Estimates, from a fitted model

Columns: ML-estimated band gap [eV]; ML-estimated bulk modulus [GPa]; ML-estimated volume per atom [Å³]
HfZnHgS4 (Ama2) 2.09, 57, 22.2
Er₀.₈₉Sc₁.₁₁Se₃ 1.36, 63, 24.0
Mo₀.₀₇W₀.₉₃S₂ 2.08, 57, 17.74
Li₀.₈Tl₀.₂H₂IO 3.75, 15.3, 17.91
ReCs₂H₉ 5.07, 12.8, 15.62
InSb₂Se₄Cl 1.37, 28.9, 26.8
ErTe₀.₂₁S₁.₇₉ 1.95, 73, 22.1
BaZnS₀.₉₇Se₀.₀₃O 3.75, 66, 19.64
NbS₀.₆₂₃O₀.₂₆₇N 1.53, 210, 12.98
Ba3Li2Ga3S4Cl9 4.44, 28.1, 26.0
Eu₂S₃ 1.69, 81, 22.3
BaI₁.₉₆F₀.₀₄ 5.35, 20.9, 41.8
Cu₀.₀₆Zn₀.₉₄Cr₂Se₄ 1.27, 76, 20.7
K₀.₆₃Rb₀.₃₇SnI₃ 1.74, 13.3, 41.3
SeH₂Cl₁.₉Br₀.₁O₃ 3.65, 12.2, 16.35
Rh2Ge3S3 0.94, 131, 17.56
Ho₂RbAsS₇ (C2/c, monoclinic) 2.42, 33.6, 24.8
PtHf₂Cs₂S₆ 1.64, 33.9, 27.1
LiNi4P3O12 4.69, 114, 10.44
CuSe₂H₂ 1.85, 28.3, 16.05
In₂ZnSe₃S 2.09, 38.4, 26.0
ScCu3S3 1.14, 84, 16.47
Sr₄SbPO 1.49, 49.4, 28.2
CsPbBr₀.₃₈Cl₂.₆₂ (Pnma, orthorhombic) 2.83, 19.1, 34.7
Hf₃N₃.₉₂Rh₀.₀₈ 1.98, 233, 10.96
V₀.₀₄Te₀.₉₆O₂ 2.76, 48.3, 14.77
PrFeS2.4O0.6 0.98, 75, 19.16
SnHgTlSe₄ 1.50, 24.8, 29.1
Fe₂As₂S₄.₉₆O₀.₀₄ 1.01, 37.9, 19.50
CuIrS 0.73, 143, 15.50
SnCuCsS₃ 1.64, 27.5, 26.7
Ge₀.₉₉In₀.₀₁ (Fd3̄m, cubic) 0.71, 70, 23.1